Q: What does an ML model of a dielectric-dependent hybrid + SOC give for BiAl0.75Ga0.25O3/K0.5Ag0.5Nb0.75Sb0.25O3 on BaTiO3(001) (remark: this method failed a lab check)?
A: The Ec(K0.5Ag0.5Nb0.75Sb0.25O3) - Ec(BiAl0.75Ga0.25O3) is -0.34 eV.

Q: What does an ML model of a dielectric-dependent hybrid + SOC give for KTa0.25Sb0.75O3/PbTiO3 on NaTaO3(001) (remark: this method failed a lab check)?
A: The Ec(PbTiO3) - Ec(KTa0.25Sb0.75O3) is 0.53 eV.

Q: What does an ML model of a dielectric-dependent hybrid + SOC give for the β-Al0.5In0.5GaO3/β-Al0.5Ga1.5O3 heterojunction on β-Ga2O3(−201) (remark: this method failed a lab check)?
A: The Ec(β-Al0.5Ga1.5O3) - Ec(β-Al0.5In0.5GaO3) is 0.24 eV.

Task: estimate the ML model of a dielectric-dependent hybrid + SOC result for the lead titanate/barium stannate heterojunction on SrSnO3(001) (remark: this method failed a lab check).
Answer: Ec(BaSnO3) - Ec(PbTiO3) -0.52 eV

Task: estimate the ML model of a dielectric-dependent hybrid + SOC result for LaAl0.5Sc0.5O3/AgNbO3 on LSAT(001) (remark: this method failed a lab check).
Answer: Ec(AgNbO3) - Ec(LaAl0.5Sc0.5O3) -3.36 eV

Task: estimate the ML model of a dielectric-dependent hybrid + SOC result for the β-Al1.25Ga0.75O3/β-Al0.5In0.25Ga1.25O3 heterojunction on β-Al0.25Ga1.75O3(010) (remark: this method failed a lab check).
Answer: Ec(β-Al0.5In0.25Ga1.25O3) - Ec(β-Al1.25Ga0.75O3) -1.10 eV

Task: estimate the ML model of a dielectric-dependent hybrid + SOC result for the K0.5Ag0.5TaO3/potassium niobate heterojunction on NaNbO3(001) (remark: this method failed a lab check).
Answer: Ec(KNbO3) - Ec(K0.5Ag0.5TaO3) -0.83 eV

Q: What does an ML model of a dielectric-dependent hybrid + SOC give for SrSnO3/Ba0.5Ca0.5Zr0.25Hf0.75O3 on Ba0.5Sr0.5ZrO3(001) (remark: this method failed a lab check)?
A: The Ec(Ba0.5Ca0.5Zr0.25Hf0.75O3) - Ec(SrSnO3) is 2.06 eV.

Q: What does an ML model of a dielectric-dependent hybrid + SOC give for the β-Ga2O3/β-Al1.5Ga0.5O3 heterojunction on β-Al0.75Ga1.25O3(−201) (remark: this method failed a lab check)?
A: The Ec(β-Al1.5Ga0.5O3) - Ec(β-Ga2O3) is 1.26 eV.

Q: What does an ML model of a dielectric-dependent hybrid + SOC give for the BiAl0.5Sc0.5O3/CaHf0.5Sn0.5O3 heterojunction on GdScO3(001) (remark: this method failed a lab check)?
A: The Ec(CaHf0.5Sn0.5O3) - Ec(BiAl0.5Sc0.5O3) is 2.17 eV.

Q: What does an ML model of a dielectric-dependent hybrid + SOC give for the BaZr0.5Ti0.5O3/La0.5Bi0.5LuO3 heterojunction on AgTaO3(001) (remark: this method failed a lab check)?
A: The Ec(La0.5Bi0.5LuO3) - Ec(BaZr0.5Ti0.5O3) is 0.96 eV.

Q: What does an ML model of a dielectric-dependent hybrid + SOC give for the β-AlGaO3/β-Al1.5In0.25Ga0.25O3 heterojunction on β-Al1.25Ga0.75O3(001) (remark: this method failed a lab check)?
A: The Ec(β-Al1.5In0.25Ga0.25O3) - Ec(β-AlGaO3) is -0.12 eV.

Q: What does an ML model of a dielectric-dependent hybrid + SOC give for the β-In0.25Ga1.75O3/β-AlIn0.25Ga0.75O3 heterojunction on β-In0.25Ga1.75O3(010) (remark: this method failed a lab check)?
A: The Ec(β-AlIn0.25Ga0.75O3) - Ec(β-In0.25Ga1.75O3) is 0.81 eV.

Q: What does an ML model of a dielectric-dependent hybrid + SOC give for the yttrium scandate/PbZr0.5Sn0.5O3 heterojunction on LaAl0.5Sc0.5O3(001) (remark: this method failed a lab check)?
A: The Ec(PbZr0.5Sn0.5O3) - Ec(YScO3) is -2.79 eV.

Q: What does an ML model of a dielectric-dependent hybrid + SOC give for the β-Al0.5Ga1.5O3/β-Al1.25In0.25Ga0.5O3 heterojunction on β-In0.25Ga1.75O3(010) (remark: this method failed a lab check)?
A: The Ec(β-Al1.25In0.25Ga0.5O3) - Ec(β-Al0.5Ga1.5O3) is 0.30 eV.

Q: What does an ML model of a dielectric-dependent hybrid + SOC give for SrSnO3/Ba0.5Pb0.5SnO3 on KTa0.5Nb0.5O3(001) (remark: this method failed a lab check)?
A: The Ec(Ba0.5Pb0.5SnO3) - Ec(SrSnO3) is -0.53 eV.

Task: estimate the ML model of a dielectric-dependent hybrid + SOC result for Sr0.5Ca0.5Zr0.75Sn0.25O3/BaHf0.75Ti0.25O3 on Ba0.5Pb0.5GeO3(001) (remark: this method failed a lab check).
Answer: Ec(BaHf0.75Ti0.25O3) - Ec(Sr0.5Ca0.5Zr0.75Sn0.25O3) -1.58 eV

Q: What does an ML model of a dielectric-dependent hybrid + SOC give for the lead zirconate/KTa0.25Nb0.75O3 heterojunction on LaSc0.75In0.25O3(001) (remark: this method failed a lab check)?
A: The Ec(KTa0.25Nb0.75O3) - Ec(PbZrO3) is -1.21 eV.

Q: What does an ML model of a dielectric-dependent hybrid + SOC give for the lanthanum lutetium oxide/Ba0.5Ca0.5HfO3 heterojunction on SrTiO3(001) (remark: this method failed a lab check)?
A: The Ec(Ba0.5Ca0.5HfO3) - Ec(LaLuO3) is -1.51 eV.

Task: estimate the ML model of a dielectric-dependent hybrid + SOC result for β-Al0.75Ga1.25O3/β-AlIn0.5Ga0.5O3 on β-Al1.25Ga0.75O3(010) (remark: this method failed a lab check).
Answer: Ec(β-AlIn0.5Ga0.5O3) - Ec(β-Al0.75Ga1.25O3) -0.92 eV

Task: estimate the ML model of a dielectric-dependent hybrid + SOC result for β-Al1.5In0.5O3/β-Al0.75In0.25GaO3 on β-Al0.25In0.25Ga1.5O3(010) (remark: this method failed a lab check).
Answer: Ec(β-Al0.75In0.25GaO3) - Ec(β-Al1.5In0.5O3) -0.30 eV

Task: estimate the ML model of a dielectric-dependent hybrid + SOC result for the Sr0.5Ca0.5Zr0.5Ti0.5O3/potassium niobate heterojunction on KNbO3(001) (remark: this method failed a lab check).
Answer: Ec(KNbO3) - Ec(Sr0.5Ca0.5Zr0.5Ti0.5O3) -1.48 eV

Q: What does an ML model of a dielectric-dependent hybrid + SOC give for the CaZr0.25Sn0.75O3/strontium hafnate heterojunction on BaSn0.25Ge0.75O3(001) (remark: this method failed a lab check)?
A: The Ec(SrHfO3) - Ec(CaZr0.25Sn0.75O3) is 0.90 eV.

Q: What does an ML model of a dielectric-dependent hybrid + SOC give for the silver niobate/calcium titanate heterojunction on BaHf0.25Ge0.75O3(001) (remark: this method failed a lab check)?
A: The Ec(CaTiO3) - Ec(AgNbO3) is 0.77 eV.

Task: estimate the ML model of a dielectric-dependent hybrid + SOC result for K0.5Ag0.5TaO3/CaTiO3 on GdScO3(001) (remark: this method failed a lab check).
Answer: Ec(CaTiO3) - Ec(K0.5Ag0.5TaO3) 0.04 eV

Task: estimate the ML model of a dielectric-dependent hybrid + SOC result for the Ba0.5Sr0.5TiO3/barium titanate heterojunction on SrTiO3(001) (remark: this method failed a lab check).
Answer: Ec(BaTiO3) - Ec(Ba0.5Sr0.5TiO3) -0.05 eV

Q: What does an ML model of a dielectric-dependent hybrid + SOC give for PbTiO3/AgSbO3 on SrZr0.25Ti0.75O3(001) (remark: this method failed a lab check)?
A: The Ec(AgSbO3) - Ec(PbTiO3) is -1.92 eV.

Task: estimate the ML model of a dielectric-dependent hybrid + SOC result for the silver niobate/LaAl0.25Sc0.75O3 heterojunction on SrTiO3(001) (remark: this method failed a lab check).
Answer: Ec(LaAl0.25Sc0.75O3) - Ec(AgNbO3) 3.27 eV

Q: What does an ML model of a dielectric-dependent hybrid + SOC give for the KTa0.25Sb0.75O3/strontium germanate heterojunction on NdScO3(001) (remark: this method failed a lab check)?
A: The Ec(SrGeO3) - Ec(KTa0.25Sb0.75O3) is -0.22 eV.

Task: estimate the ML model of a dielectric-dependent hybrid + SOC result for La0.5Bi0.5ScO3/KTa0.25Sb0.75O3 on LSAT(001) (remark: this method failed a lab check).
Answer: Ec(KTa0.25Sb0.75O3) - Ec(La0.5Bi0.5ScO3) -1.88 eV

Q: What does an ML model of a dielectric-dependent hybrid + SOC give for the sodium tantalate/PbHf0.5Ge0.5O3 heterojunction on BaSnO3(001) (remark: this method failed a lab check)?
A: The Ec(PbHf0.5Ge0.5O3) - Ec(NaTaO3) is 0.17 eV.

Q: What does an ML model of a dielectric-dependent hybrid + SOC give for K0.5Ag0.5TaO3/LaScO3 on SrTiO3(001) (remark: this method failed a lab check)?
A: The Ec(LaScO3) - Ec(K0.5Ag0.5TaO3) is 2.53 eV.